Crystal & Symmetry & Case & Theory & Percentage of κ_lat carried by phonon coherences \\
\hline
Zn2MoP3O8 & R-3 & at 300 K & ML-r2SCAN+U & 16 \\
Ta₄Ga₂Co₃As₂Pt & I4̄2d & at 300 K & ML-r²SCAN & 2 \\
Na₆Ca₃ZrO₈ & Cc & at 300 K & ML-r²SCAN & 19 \\
Cu₃Zn₂O₅ & I4₁/amd & at 300 K & ML-r²SCAN & 4 \\
Mg₂SCl₂ & R3̄m & at 300 K & ML-r2SCAN+rVV10 & 3 \\
RaSrCa₂O₄ & I4̄ & at 300 K & ML-r²SCAN & 10 \\
RbNa₂GaO₃ & Pnma & at 300 K & ML-r²SCAN & 29 \\
HfFeO3 & R-3 & at 300 K & ML-r2SCAN+rVV10 & 6 \\
Lu₆Cu₆O₁₇ & P312 & at 300 K & ML-r²SCAN & 15 \\
TiBe₂Zn₃SiO₉ & Cc & at 300 K & ML-r²SCAN & 5 \\
RbY₅Se₈ & C2/m & at 300 K & ML-r²SCAN & 15 \\
Ra₃Y₂O₅Cl₂ & I4/mmm & at 300 K & ML-r²SCAN & 17 \\
Sr₂SiTe₂S₂ & P2₁/m & at 300 K & ML-r2SCAN+rVV10 & 12 \\
NiCu₃O₄ & Cmmm & at 300 K & ML-r²SCAN & 2 \\
Bi₄Sb₂S₉ & C2/c & at 300 K & ML-r2SCAN+rVV10 & 35 \\
samarium orthoantimonate & C2/c & at 300 K & ML-r²SCAN & 5 \\
Mn₂AlGaO₇ & P2₁2₁2₁ & at 300 K & ML-r2SCAN+U & 4 \\
Ba₂HfGeO₆ & Fm3̄m & at 300 K & ML-r²SCAN & 4 \\
Sr₂CuF₆ & Cmce & at 300 K & ML-r²SCAN & 17 \\
Ag₂GaFeO₄ & I4̄ & at 300 K & ML-r²SCAN & 32 \\
CsZnCr₂MoF₁₆ & Imma & at 300 K & ML-r2SCAN+U & 42 \\
HfSc₂TiO₇ & P6₃/m & at 300 K & ML-r²SCAN & 18 \\
K₃GaO₄ & Fmm2 & at 300 K & ML-r2SCAN+U & 24 \\
HfWRe₂N₆ & C222₁ & at 300 K & ML-r²SCAN & 0 \\